Neural-network predictions for real and hypothetical materials

## CaTm2MgSc4S11 in I41/amd
ML-HSE06 results
remark: 4f levels left out
predicted energy gap: 2.38 eV

## Ca6PtBi2 in P-62m
ML-r2SCAN+rVV10 results
predicted energy gap: 0.00 eV

## SiO2 in Pbca, interstitial O
ML-r2SCAN with HSE06 band edges results
remark: further charges may be stable
(+/0) defect level above the top of the valence band: 1.23 eV

## Si4CSe6 in F-43m
ML-r2SCAN+rVV10 results
predicted energy gap: 0.99 eV